Surrogate-model predictions

estimated DFT-HSE06 gives the barium–vacancy pair moving on the magnesium sublattice in MgO [Fm-3m] (rock-salt, 2- charge state) a migration barrier of 2.56 eV.
surrogate DFT-HSE06 predicts that diffusion of interstitial vanadium in GaP [F-43m] (zinc-blende, 1+ charge state) has a migration barrier of 1.03 eV.
ML-predicted DFT-r2SCAN gives Te migration by the interstitial mechanism in Cu2O [Pn-3m] (cuprite, charge +2) a migration barrier of 0.54 eV.
ML-predicted DFT-HSE06 gives diffusion of interstitial platinum in Si2N2O [Cmc21] (orthorhombic, 2+ charge state) a migration barrier of 0.89 eV.
surrogate DFT-r2SCAN gives Be migration by the interstitial mechanism in SnO [P4/nmm] (tetragonal, charge +2) a migration barrier of 0.78 eV.
ML-estimated DFT-r2SCAN predicts that the silver–vacancy pair moving on the zirconium sublattice in ZrN [Fm-3m] (rock-salt) has a migration barrier of 3.4 eV.
surrogate DFT-r2SCAN gives W migration by the interstitial mechanism in C [Fd-3m] (diamond-cubic, charge +2) a migration barrier of 3.42 eV.
estimated DFT-HSE06 gives diffusion of interstitial arsenic in BeO [P63mc] (wurtzite, 3+ charge state) a migration barrier of 2.18 eV.
ML-DFT-r2SCAN predicts that diffusion of interstitial silver in GaN [P63mc] (wurtzite, 1+ charge state) has a migration barrier of 0.79 eV.
estimated DFT-r2SCAN gives diffusion of interstitial strontium in Ge [Fd-3m] (diamond-cubic, 2+ charge state) a migration barrier of 1.52 eV.
surrogate DFT-HSE06 gives diffusion of interstitial nitrogen in ZnO [P63mc] (wurtzite, 3+ charge state) a migration barrier of 1.46 eV.
ML-DFT-r2SCAN predicts that diffusion of interstitial zirconium in La2O3 [P-3m1] (hexagonal, 4+ charge state) has a migration barrier of 1.68 eV.
ML-estimated DFT-r2SCAN gives Al migration by the interstitial mechanism in ZnS [F-43m] (zinc-blende, charge +3) a migration barrier of 1.58 eV.
ML-DFT-HSE06 gives the magnesium–vacancy pair moving on the silicon sublattice in SiC [P63mc] (4H, 2+ charge state) a migration barrier of 4.86 eV.
estimated DFT-r2SCAN predicts that diffusion of interstitial chromium in In2O3 [Ia-3] (bixbyite, 2+ charge state) has a migration barrier of 1.1 eV.
estimated DFT-r2SCAN gives Mn migration by the interstitial mechanism in Si3N4 [P63/m] (β-phase, charge +3) a migration barrier of 0.24 eV.